Output of a DFT surrogate for materials that may not exist:

When Te-Si-O-N glass (cation ratio Te:Si = 59:41, N/(N+O) = 0.18) is calculated with ML-r2SCAN+rVV10 (remark: a learned potential made the glass), the gravimetric density is 4.48 g/cm³.
We ran ML-r2SCAN with HSE06 band edges on substitutional Ho on the Ca site (Ho<sub>Ca</sub>) in CaO<sub>3</sub>Zr in Pnma (in the growth that favours it most) (remark: further charges may be stable) and found that its formation energy with the Fermi level at midgap is -1.75 eV.
We ran ML-DFT (r2SCAN) on C<sub>2</sub>Sc<sub>3</sub> in Fddd and found that its formation enthalpy is -0.61 eV atom⁻¹.
We ran ML-DD-RSH-CAM on the Se vacancy (V<sub>Se</sub>) in La<sub>2</sub>Se<sub>3</sub> in P2<sub>1</sub>/m (remark: further charges may be stable) and found that its (+1/0) donor level above the valence band is 1.91 eV.
When CuAu(101) in contact with V-terminated V<sub>3</sub>Si(111) is calculated with ML-r2SCAN+rVV10 (remark: this method failed a lab check), the interfacial work of separation is 3.34 J/m2.
When the neutral Cu vacancy (V<sub>Cu</sub>) in AgCu<sub>3</sub> in P4/nmm (Cu-rich) is calculated with ML-DFT (r2SCAN), the defect formation energy is 0.72 eV.
We ran an ML model of the study of adsorption in HSE06+D4 (starting from r2SCAN's structures) on an Au<sub>4</sub>C<sub>6</sub>Cr<sub>2</sub>Mo<sub>6</sub>Ta<sub>3</sub>(20-1) slab in C2/m and found that its ΔE_O* (HSE06+D4) is -0.51 eV.
When HfGa<sub>3</sub>/H-terminated diamond(111) is calculated with ML-DFT (r2SCAN), the specific interfacial energy is 0.27 J/m2.
When a F<sub>12</sub>KRh<sub>3</sub>Tl<sub>2</sub>(10-17) slab in R-3m is calculated with ML-DFT (r2SCAN), the E<sub>surf</sub> is 0.52 J/m2.
We ran ML-DFT (r2SCAN) on the (010) surface of YFeO2Cl2 in Pmm2 and found that its E<sub>surf</sub> is 0.10 J/m2.
When orthorhombic SrZrO<sub>3</sub>(010)/Y<sub>2</sub>MoO<sub>6</sub>(010) is calculated with ML-r2SCAN+rVV10 with HSE06 band edges, the VBO (SrZrO<sub>3</sub> − Y<sub>2</sub>MoO<sub>6</sub>) is -0.06 eV.
We ran ML-DFT (r2SCAN) on an As<sub>4</sub>Ni<sub>6</sub>Sc(0001) slab in P-6m2 and found that its vacuum work function is 4.49 eV.
We ran ML-DFT (r2SCAN) on Al<sub>3</sub>MnO<sub>7</sub>Pu in Cmm2 and found that its estimated bandgap energy is 0.62 eV.
We ran ML-DFT (r2SCAN) on Ac<sub>2</sub>Cu<sub>2</sub>O<sub>5</sub> in C2/m and found that its effective mass (holes) is 1.18 mₑ.
We ran ML-DFT (r2SCAN) on AgCu<sub>2</sub>P<sub>7</sub>Y in P-1 and found that its average lattice thermal conductivity κ<sub>L</sub> at room temperature without isotope scattering (Boltzmann transport equation, r2SCAN) is 1.76 W/(m K).
When Ta2Nb3Cr6Re4 in P-3m1 is calculated with ML-r2SCAN+rVV10, the estimated bandgap energy is 0.00 eV.
We ran ML-DFT (r2SCAN) on Cr<sub>4</sub>In<sub>8</sub>Si<sub>3</sub> in P-1 and found that its estimated bandgap energy is 0.00 eV.
We ran ML-DFT (r2SCAN) on WSnO5 in Pnma (remark: without LO-TO splitting) and found that its ω<sub>max</sub>(Γ) is 1004 1/cm.
When the (301) surface of Th2Te3 in Pnma is calculated with ML-DFT (r2SCAN), the vacuum work function is 3.67 eV.
When a two-layer AgNH<sub>3</sub>Br slab is calculated with ML-r2SCAN+rVV10 (remark: this method failed a lab check), the work of adhesion is 0.325 J/m2.
We ran ML-DFT (r2SCAN) on AlLi<sub>2</sub>Pd<sub>3</sub>Sc<sub>2</sub> in Iba2 and found that its formation enthalpy is -0.71 eV atom⁻¹.
When the Hg vacancy (V<sub>Hg</sub>) in HgLa<sub>2</sub>O<sub>4</sub> in Fd-3m (in the growth that favours it most) is calculated with ML-r2SCAN with HSE06 band edges (remark: further charges may be stable), the formation energy with the Fermi level at midgap is 2.49 eV.
We ran ML-r2SCAN+rVV10 on CsGaSe<sub>2</sub> in P-4m2 (remark: without LO-TO splitting) and found that its ω<sub>max</sub>(Γ) is 259 1/cm.
When In<sub>0.1875</sub>Ga<sub>0.8125</sub>As<sub>0.3125</sub>Sb<sub>0.6875</sub>/MgTe<sub>0.3125</sub>Se<sub>0.6875</sub> (substrate: AlP<sub>0.25</sub>Sb<sub>0.75</sub>(110)) is calculated with ML-HSE06 + spin-orbit coupling (remark: this method failed a lab check), the CBO (MgSe<sub>0.6875</sub>Te<sub>0.3125</sub> − In<sub>0.1875</sub>Ga<sub>0.8125</sub>As<sub>0.3125</sub>Sb<sub>0.6875</sub>) is 0.66 eV.
When the neutral Sb vacancy (V<sub>Sb</sub>) in O<sub>5</sub>SbW in P2<sub>1</sub> (Sb-rich) is calculated with ML-r2SCAN+rVV10, the defect formation energy is 4.73 eV.
We ran ML-DFT (r2SCAN) on Ag<sub>8</sub>Ga<sub>6</sub>GeLaNi<sub>3</sub> in P2/m and found that its bulk modulus K is 105 GPa.
We ran ML-hybrid DFT (HSE06) on CaO<sub>6</sub>RaRe<sub>2</sub> in P4/mcc and found that its estimated bandgap energy is 2.11 eV.
When amorphous Ga52Y37La11 oxide is calculated with ML-hybrid DFT (HSE06) (remark: a learned potential made the glass), the estimated gap with tail states is 4.67 eV.
When amorphous Ti73B21H6 at 2.066 g/cm³ is calculated with ML-r2SCAN+rVV10 (remark: a learned potential made the glass), the elastic modulus (E) is 129 GPa.
When Ge–Te–S glass (45 at.% Ge, 23 at.% Te and 32 at.% S) is calculated with ML-DFT (r2SCAN) (remark: a learned potential made the glass), the static relative permittivity ε<sub>r</sub> is 20.3.
When O<sub>23</sub>Tm<sub>10</sub>Zr<sub>4</sub> in Amm2 is calculated with ML-hybrid DFT (HSE06), the high-frequency dielectric constant is 3.75.
When RbLaCuO3 in C2/m is calculated with ML-DFT (r2SCAN), the effective mass of electrons is 1.88 mₑ.